Estimates for ideal, clean interfaces

Calculations on a P-6m2 WC(10-10)/Cmcm NiB(111) stack with surrogate r2SCAN+rVV10 yield a W_sep of 3.4 J/m².